* trigonal Sr₃Hf₂Al₇Ni₁₈Ag₉ (P3̄m1): ML-DFT-r2SCAN plasma frequency 3.42 eV
* tetragonal Sc₂Rh₅SnSi₂ (P4/mbm): ML-DFT-r2SCAN plasma frequency 3.56 eV
* tetragonal NiRh₄CuGa₂ (P4/mmm): ML-DFT-r2SCAN plasma frequency 4.46 eV
* cubic Ca₂MgIn (Fm3̄m): ML-DFT-r2SCAN plasma frequency 4.63 eV
* Sr2Zn (C2/m): ML-DFT-r2SCAN plasma frequency 2.81 eV
* triclinic CuNiFeKrS₄ (P1): ML-DFT-r2SCAN plasma frequency 0.81 eV
* orthorhombic Li₂NbSi₆Te₃Mo₃ (Amm2): ML-DFT-r2SCAN plasma frequency 2.15 eV
* hexagonal Zr₁₅Ta₅Ge₁₆ (P6̄m2): ML-DFT-r2SCAN plasma frequency 2.18 eV
* orthorhombic NdGeH (Cmcm): ML-DFT-r2SCAN plasma frequency 2.95 eV
* Ni6PdPtSe2 (P-3m1): ML-r²SCAN+D4, from the Fermi surface mean plasma frequency 3.24 eV
* hexagonal Al₂Cr₃Os (P6₃/mmc): ML-DFT-r2SCAN plasma frequency 2.08 eV
* hexagonal Ba₃CaNi₄Ge₄ (P6̄2m): ML-DFT-r2SCAN plasma frequency 3.14 eV